Surrogate-model predictions

Crystal; Functional; Remark; Work of separation per unit area [J/m^2]
Al (100)/Na2O (111); estimated r2SCAN+rVV10; this method failed a lab check: work of separation; 0.41